Estimates for ideal, clean interfaces

compound & functional & remark & result \\
\hline
monoclinic PbTi₃O₇(100)/cubic PbSe(110) junction & ML-r2SCAN+rVV10 & - & work per unit area to separate the interface into two free surfaces 0.58 J/m2 \\
cubic NbC(100)/tetragonal NbP(001) junction & ML-r2SCAN+rVV10 & - & work per unit area to separate the interface into two free surfaces 3.16 J/m2 \\
hexagonal Ta₂GaC(0001)/1T-PdTe₂(0001) junction & ML-r2SCAN+rVV10 & - & work per unit area to separate the interface into two free surfaces 2.71 J/m2 \\
hexagonal Zr₃Al₃C₅(0001)/cubic InAs(110) junction & ML-r2SCAN+rVV10 & this method failed a lab check: work of separation & work per unit area to separate the interface into two free surfaces 1.56 J/m2 \\
Mo-terminated cubic perovskite-structured SrMoO₃(001)–CoAl(110) interface & ML-r2SCAN+rVV10 & this method has passed no lab check, and failed one on pairs that react & reversible work per unit area to separate the interface into two free surfaces 2.22 J/m2 \\
cubic TaC(100)/rhombohedral NaRhO₂(10-14) junction & ML-r2SCAN+rVV10 & this method failed a lab check: work of separation & work per unit area to separate the interface into two free surfaces 2.85 J/m2 \\
Fd-3m LiZn(100) on P63/mmc Tc(10-11) & ML-r2SCAN+rVV10 & - & work per unit area to separate the interface into two free surfaces 3.15 J/m2 \\
bcc Cr(110)/tetragonal CrO₂(110) junction & ML-r2SCAN+rVV10 & - & work per unit area to separate the interface into two free surfaces 3.03 J/m2 \\
hexagonal PtSb(10-10)/perovskite Ti₃AlC(100) junction & ML-r2SCAN+rVV10 & - & work per unit area to separate the interface into two free surfaces 2.44 J/m2 \\
cubic LaTe(100)/β-W(100) junction & ML-r2SCAN+rVV10 & - & work per unit area to separate the interface into two free surfaces 2.12 J/m2 \\
tetragonal LuVO₄(100)/scheelite-type HfGeO₄(112) junction & ML-r2SCAN+rVV10 & - & work per unit area to separate the interface into two free surfaces 1.74 J/m2 \\
hexagonal Hf₅Ge₃(0001)/cubic CoAl(110) junction & ML-r2SCAN+rVV10 & - & work per unit area to separate the interface into two free surfaces 3.29 J/m2 \\
tetragonal Cr₅B₃(112)/orthorhombic AgCu₂PS₄(010) junction & ML-r2SCAN+rVV10 & this method failed a lab check: work of separation & work per unit area to separate the interface into two free surfaces 2.98 J/m2 \\
cubic LuRh₂(111)/rhombohedral PdCoO₂(0001) junction & ML-r2SCAN+rVV10 & - & work per unit area to separate the interface into two free surfaces 4.77 J/m2 \\
orthorhombic Sr₂Si(001)/cubic ZnS(100) junction & ML-r2SCAN+rVV10 & - & work per unit area to separate the interface into two free surfaces 1.56 J/m2 \\
hexagonal AgCoO₂(0001)/rhombohedral InF₃(0001) junction & ML-r2SCAN+rVV10 & - & work per unit area to separate the interface into two free surfaces 0.98 J/m2 \\
cubic Cu₃NbS₄(100)/CsCl-type TlCl(100) junction & ML-r2SCAN+rVV10 & - & work per unit area to separate the interface into two free surfaces 0.58 J/m2 \\
orthorhombic ZnGeN₂(100)/trigonal SnSe₂(0001) junction & ML-r2SCAN+rVV10 & - & work per unit area to separate the interface into two free surfaces 0.57 J/m2 \\
cubic GaN(110)/hexagonal SrAgP(10-10) junction & ML-r2SCAN+rVV10 & - & work per unit area to separate the interface into two free surfaces 1.09 J/m2 \\
cubic SrTl(100)/cubic SrPd₂(110) junction & ML-r2SCAN+rVV10 & - & work per unit area to separate the interface into two free surfaces 2.24 J/m2 \\
cubic LaCd(111)/CaCu5-type ThIr₅(0001) junction & ML-r2SCAN+rVV10 & - & work per unit area to separate the interface into two free surfaces 5.03 J/m2 \\
rhombohedral Y₂C(0001)/monoclinic ZnSiO₃(110) junction & ML-r2SCAN+rVV10 & this method failed a lab check: work of separation & work per unit area to separate the interface into two free surfaces 2.71 J/m2 \\
Fd-3m LiGa(111) on Fm-3m Yb(111) & ML-r2SCAN+rVV10 & - & work per unit area to separate the interface into two free surfaces 1.25 J/m2 \\
hexagonal Ta₅N₆(0001)/tetragonal CoPt(001) junction & ML-r2SCAN+rVV10 & - & work per unit area to separate the interface into two free surfaces 2.91 J/m2 \\
rhombohedral RbHoS₂(10-14)/rhombohedral RbErS₂(10-14) junction & ML-r2SCAN+rVV10 & - & work per unit area to separate the interface into two free surfaces 1 J/m2 \\
hexagonal Zn(0001)/hexagonal CdSe(10-10) junction & ML-r2SCAN+rVV10 & this method failed a lab check: work of separation & work per unit area to separate the interface into two free surfaces 0.62 J/m2 \\
cubic Pd₁₃Te₃(111)/rhombohedral Sr₃P₂O₈(0001) junction & ML-r2SCAN+rVV10 & this method failed a lab check: work of separation & work per unit area to separate the interface into two free surfaces 0.92 J/m2 \\
fcc Ag(110)/hexagonal Ti(0001) junction & ML-r2SCAN+rVV10 & - & work per unit area to separate the interface into two free surfaces 2.92 J/m2 \\
Pmmn Cu3Al(100) on P42/mnm TaO2(100) & ML-r2SCAN+rVV10 & - & work per unit area to separate the interface into two free surfaces 1.21 J/m2 \\
Ccce AuSn4(010) on P-3m1 Ta2C(0001) & ML-r2SCAN+rVV10 & - & work per unit area to separate the interface into two free surfaces 3.17 J/m2 \\
hexagonal NbN(10-10)/orthorhombic Sr₂In₂O₅(100) junction & ML-r2SCAN+rVV10 & this method failed a lab check: work of separation & work per unit area to separate the interface into two free surfaces 1.68 J/m2 \\
P42/mnm IrO2(100) on Pm-3m Ti3AlN(100) & ML-r2SCAN+rVV10 & - & work per unit area to separate the interface into two free surfaces 4.73 J/m2 \\